# A fitted model's guesses (not simulated directly)

compound  symmetry  functional  occupied surface-state level above the bulk VBM [eV]
(100) calcium scandate surface  Pnma, #62  ML-r2SCAN  0.187